# Surrogate-model predictions for materials that may not exist (not calculations)

1. monoclinic DyFH₂O₂ (P2₁/m): ML-r²SCAN+rVV10 bulk modulus 86 GPa
2. triclinic Fe₃O₁₄V₄ (P1): ML-r²SCAN+U estimated bandgap energy 0.78 eV
3. monoclinic Er₇P₄ (C2/m): ML-DFT (PBEsol) intrinsic resistivity at 300 K 95 uOhm cm
4. tetragonal BaMgSr₄ (P4/mmm): ML-HSE06 hybrid DFT estimated bandgap energy 0.00 eV
5. tetragonal HgHo₄Te₅ (I4/m): ML-r²SCAN+rVV10 modulus of rigidity 26.8 GPa
6. N in Ru at 550 K: ML-r2SCAN meta-GGA free energy change per solute atom on segregation from the bulk to grain boundaries -1.16 eV
7. Cs2Ir3Sb3 (P63/mcm): ML-HSE06 hybrid DFT estimated bandgap energy 0.00 eV
8. Ga0.6875Al0.3125P/Cd0.5625Mg0.4375S0.6875Te0.3125 on GaP(001): ML-HSE06 + spin-orbit coupling (remark: this method failed a lab check) electron barrier from Ga₀.₆₈₇₅Al₀.₃₁₂₅P into Cd₀.₅₆₂₅Mg₀.₄₃₇₅S₀.₆₈₇₅Te₀.₃₁₂₅ -0.49 eV
9. Ti electrode on a-ZrO₂, with 7 O/nm² at the interface: ML-r2SCAN meta-GGA (remark: a learned potential made the glass) unrelaxed W_sep 3.94 J/m^2
10. tetragonal Al₁₂Fe₂O₂₇Sb₄ (P4/mbm): ML-r2SCAN meta-GGA ε(0) 11.8
11. Fd-3m Ge(111)/Pbcn W₂C(101) stack: ML-r²SCAN+rVV10 (remark: this method failed a lab check) work of separation W_sep 3.26 J/m^2
12. ThGa2S6 (P42/m): ML-r²SCAN and r²SCAN+rVV10 ε(0) 10.3
13. triclinic O₁₃Ti₈ (P-1): ML-HSE06 hybrid DFT estimated bandgap energy 1.13 eV
14. non-crystalline Si₂₀.₃La₁₉.₅O₄₀.₉N₁₉.₃: an ML model of a learned potential density 4.82 g/cm^3
15. Fd-3m SrPd₂(111)/R-3m Bi₄Te₃(10-14) stack: ML-r²SCAN+rVV10 (remark: this method failed a lab check) work of separation W_sep 1.69 J/m^2
16. CdBeSe2 (Pmc21), (110) surface, from the bulk band edges: ML-HSE06 hybrid DFT valence band maximum below the vacuum level 6.12 eV
17. non-crystalline Ti₁₇.₇Sc₁₆.₆Ba₂.₆O₆₃: ML-r²SCAN+rVV10 (remark: a learned potential made the glass) Young's modulus of elasticity 118 GPa
18. tetragonal Au₂MgMn (P4/mmm), (0 0 1) surface plane: ML-r2SCAN meta-GGA workfunction 4.03 eV
19. non-crystalline silicon-arsenic-selenium (58 at.% Si, 7 at.% As and 35 at.% Se): ML-r²SCAN with HSE06's shift (remark: a learned potential made the glass; this method failed a lab check) estimated Tauc gap 1.66 eV
20. olivine-type Ca₂S₄Sn, neutral S-site vacancy (V_S), S-rich growth conditions: ML-r2SCAN meta-GGA E_f 1.98 eV
21. monoclinic AgO₈Se₂Y (C2/m): ML-r2SCAN meta-GGA conduction-band effective mass 0.55 mₑ
22. tetragonal FeMg₂ (I4/mcm): ML-r2SCAN meta-GGA E_form 0.20 eV per atom
23. orthorhombic Cu₃MgSr₃ (Pmna): ML-r2SCAN meta-GGA E_form -0.04 eV per atom
24. monoclinic Co₃Hf₄Ni (Pm), (0 1 2) surface plane: ML-r2SCAN meta-GGA r²SCAN adsorption energy of O -2.75 eV